# Neural-network predictions for materials that may not exist (not simulated directly)

CaPb(BO3)2 (space group R-3), interstitial O, in the growth that favours it most by ML-r2SCAN with HSE06 band edges (remark: further charges may be stable) -> formation energy with Fermi level in mid gap 2.9 eV
russellite bismuth tungstate, tungsten on the bismuth site, in the growth limit that most favours this defect by ML-r2SCAN with HSE06 band edges (remark: further charges may be stable) -> formation energy with Fermi level in mid gap -0.4 eV
trigonal Pb2(BO3)Br (space group P321), substitutional fluorine impurity at the oxygen site, in the growth limit that most favours this defect by ML-r2SCAN with HSE06 band edges (remark: further charges may be stable) -> formation energy with Fermi level in mid gap 0.8 eV
cubic BAs (boron arsenide) (space group F-43m), arsenic self-interstitial, in the growth limit that most favours this defect by ML-r2SCAN with HSE06 band edges (remark: further charges may be stable) -> formation energy with Fermi level in mid gap 7.8 eV